Output of a DFT surrogate for known or invented materials (not calculations).

Sn on Ge's site in BaAl2Ge2O8 (C2/c) was studied in ML-HSE06 (remark: further charges may be stable), where its E(0/1-) - E_VBM equals 5.37 eV.
Within ML-HSE06, a K-for-Ba substitution (K_Ba) in Ba2Sn (Pnma) (remark: further charges may be stable) is found to have an E(0/1-) - E_VBM of 0.00 eV.
A P-on-In antisite (P_In) in ordered In0.5Al0.5P (R3m) was studied in ML-DD-RSH-CAM (remark: further charges may be stable), where its E(0/1-) - E_VBM equals 2.04 eV.
A Na-for-Ba substitution (Na_Ba) in barium hexafluorostannate (R-3) was studied in ML-HSE06 (remark: further charges may be stable), where its E(0/1-) - E_VBM equals 1.11 eV.
A Hf-for-Al substitution (Hf_Al) in La3AlO6 (Cmc21) was studied in ML-HSE06 (remark: further charges may be stable), where its E(0/1-) - E_VBM equals 5.16 eV.
A Li-for-Be substitution (Li_Be) in BeZnGe2As4 (I-4) was studied in ML-HSE06 (remark: further charges may be stable), where its E(0/1-) - E_VBM equals 0.03 eV.
A Hf-for-Nb substitution (Hf_Nb) in corundum-type Mg4Nb2O9 was studied in ML-DD-RSH-CAM (remark: further charges may be stable), where its E(0/1-) - E_VBM equals 1.94 eV.
A Se-for-P substitution (Se_P) in Cd2GeSiP4 (I-4) was studied in ML-r²SCAN with HSE06 band edges (remark: further charges may be stable), where its E(0/1-) - E_VBM equals 1.67 eV.
Li on Zn's site in Zn2Ge2AsP3 (C2) was studied in ML-HSE06 (remark: further charges may be stable), where its E(0/1-) - E_VBM equals 0.02 eV.
Within ML-HSE06, a Mg-for-Ga substitution (Mg_Ga) in silver gallium selenide (I-42d) (remark: further charges may be stable) is found to have an E(0/1-) - E_VBM of 0.02 eV.
Within ML-r²SCAN with HSE06 band edges, a Ga-for-N substitution (Ga_N) in Sr2PO3N (Pnma) (remark: further charges may be stable) is found to have an E(0/1-) - E_VBM of 3.31 eV.
Within ML-r²SCAN with HSE06 band edges, a Eu-for-La substitution (Eu_La) in lanthanum disilicate (C2/m) (remark: further charges may be stable) is found to have an E(0/1-) - E_VBM of 3.96 eV.
A N-for-Se substitution (N_Se) in As2SeS2 (P21/c) was studied in ML-r²SCAN+rVV10 with HSE06 band edges (remark: further charges may be stable), where its E(0/1-) - E_VBM equals 0.61 eV.
Mg vacancy in CdMgTe2 (P3m1) was studied in ML-r²SCAN+rVV10 with HSE06 band edges (remark: further charges may be stable), where its E(0/1-) - E_VBM equals 0.62 eV.
Within ML-HSE06, the P vacancy (V_P) in Ga12SbP11 (Cm) (remark: further charges may be stable) is found to have an E(0/1-) - E_VBM of 0.86 eV.
Within ML-r²SCAN with HSE06 band edges, Ni on Bi's site in CaBi2O4 (P1) (remark: further charges may be stable) is found to have an E(0/1-) - E_VBM of 1.43 eV.
Within ML-r²SCAN with HSE06 band edges, a Ni-for-Sc substitution (Ni_Sc) in ScAlTeO6 (P-31c) (remark: further charges may be stable) is found to have an E(0/1-) - E_VBM of 1.66 eV.
Within ML-r²SCAN with HSE06 band edges, the P vacancy (V_P) in Zn2SnSiP4 (I-4) (remark: further charges may be stable) is found to have an E(0/1-) - E_VBM of 1.28 eV.
A F-for-S substitution (F_S) in BaPdS2 (Cmcm) was studied in ML-r²SCAN+rVV10 with HSE06 band edges (remark: further charges may be stable), where its E(0/1-) - E_VBM equals 0.81 eV.
Within ML-r²SCAN+rVV10 with HSE06 band edges, Sc on Mg's site in LaMg3Bi3 (R-3) (remark: further charges may be stable) is found to have an E(0/1-) - E_VBM of 1.00 eV.
Within ML-HSE06, a Sn interstitial (Sn_i) in zinc tin phosphide (I-42d) (remark: further charges may be stable) is found to have an E(0/1-) - E_VBM of 1.55 eV.
Within ML-HSE06, Fe on Si's site in Ba2MgSi2O7 (C2/c) (remark: further charges may be stable) is found to have an E(0/1-) - E_VBM of 2.11 eV.
Within ML-HSE06, the Al vacancy (V_Al) in InAl2Te3 (C2/m) (remark: further charges may be stable) is found to have an E(0/1-) - E_VBM of 0.35 eV.
Mo on N's site in Cd3MoN4 (Pmn21) was studied in ML-HSE06 (remark: further charges may be stable), where its E(0/1-) - E_VBM equals 2.16 eV.
Within ML-HSE06, Mg on Al's site in GaAlO3 (Pna21) (remark: further charges may be stable) is found to have an E(0/1-) - E_VBM of 1.12 eV.
A Mg-for-Cd substitution (Mg_Cd) in HgCdSeS (R3m) was studied in ML-HSE06 (remark: further charges may be stable), where its E(0/1-) - E_VBM equals 1.27 eV.
Within ML-r²SCAN+rVV10 with HSE06 band edges, a Hg-on-In antisite (Hg_In) in HgIn4P4Se (R3m) (remark: further charges may be stable) is found to have an E(0/1-) - E_VBM of 0.03 eV.
Within ML-DD-RSH-CAM, Li on Sc's site in Sc4Hf3O12 (P1) (remark: further charges may be stable) is found to have an E(0/1-) - E_VBM of 2.10 eV.
Within ML-r²SCAN with HSE06 band edges, a S-on-As antisite (S_As) in Ga5As3S3 (Pmm2) (remark: further charges may be stable) is found to have an E(0/1-) - E_VBM of 1.68 eV.
A Zn-for-In substitution (Zn_In) in ordered In0.5Ga0.5N (Pmc21) was studied in ML-HSE06 (remark: further charges may be stable), where its E(0/1-) - E_VBM equals 0.16 eV.
Within ML-r²SCAN+rVV10 with HSE06 band edges, an In-for-S substitution (In_S) in Zn2Be7S8 (P-4m2) (remark: further charges may be stable) is found to have an E(0/1-) - E_VBM of 1.63 eV.
Within ML-HSE06, a Na-on-S antisite (Na_S) in sodium trithiocarbonate (C2/c) (remark: further charges may be stable) is found to have an E(0/1-) - E_VBM of 2.36 eV.